ML-r2SCAN+rVV10 gives Fm-3m TaC(100) on P63/mmc PtSb(10-10) a shortest distance across the interface of 2.47 Å.

ML-r²SCAN gives Fe3Cr4Zr (I4/mmm) a total DOS at the Fermi energy of 0.67 per eV per atom.

ML-r²SCAN gives Ca2As5 (Cmmm) a total DOS at the Fermi energy of 0.298 per eV per atom.

ML-r²SCAN gives GeBi2Se (I4/mmm) a lightness in the CIE L*a*b* color space of 89.4.

ML-r2SCAN with spin–orbit coupling gives Bi2Ga4O9 (P21212) a spin splitting of the conduction band of 23.1 meV.

ML-r2SCAN shifted to the HSE06 gap predicts that KY(NH2)4 (Cc) has an α_dir(589 nm) of 0.0 per μm.

ML-r²SCAN predicts that LaTi4 (I4/m) has a σ_abs/V for a small spherical nanoparticle in water at λ = 700–1350 nm of 4.08 μm²/μm³.

ML-r2SCAN+U predicts that MgAl4Co4Cu3O16 (P64) has a Debye sound velocity vD of 4.85 km s⁻¹.